Machine-learning estimates, not calculations

ML-predicted HSE06 predicts that Se replacing an O atom next to Si substituting for Ge in rutile GeO2 has a binding energy (positive if they attract) (Se_O(+1) + Si_Ge(0) → Se_O–Si_Ge(+1)) of 0.03 eV.
ML-predicted HSE06 predicts that Ta replacing an Al atom beside Mo at an Al site in alpha-Al2O3 [R-3c] has a neutral-state association energy of 1.44 eV.
estimated HSE06 gives the O_F-Sn_Ca complex in fluorite CaF2 a binding energy of the pair in charge state +3 of -0.58 eV.
ML-estimated HSE06 predicts that a nearest-neighbor pair of Be at an In site and Be replacing an In atom in bixbyite In2O3 has a binding energy (positive if they attract) (Fermi level at mid-gap) of 0.64 eV.